Compound & Symmetry & Method & Cell volume per atom [Å³/atom] \\
\hline
aluminum rhodium germanide Al$_2$Rh$_{12}$Ge$_7$ & No. 174 & ML-r²SCAN & 14.4 \\